Machine-learning estimates, not calculations

wurtzite gallium mononitride, vacancy–Sb complex (V_N–Sb_Ga) | ML-DFT-HSE06 (remark: shallow levels aren't counted) | charge-state transition level (2+/1+) referenced to the VBM 1.87 eV
cubic aluminium arsenide, vacancy–Ti complex (V_Al–Ti_Al) | surrogate DFT-HSE06 (remark: shallow levels aren't counted) | charge-state transition level (2−/3−) referenced to the VBM 1.96 eV
β-Ga2O3 [C2/m], F on O's site next to interstitial C | surrogate DFT-HSE06 (remark: shallow levels aren't counted) | charge-state transition level (1+/1−) referenced to the VBM 4.14 eV
wurtzite beryllium monoxide [P63mc], Ni–Ca complex (Ni_Be–Ca_Be) | ML-predicted DFT-HSE06 (remark: shallow levels aren't counted) | charge-state transition level (2+/1+) referenced to the VBM 0.36 eV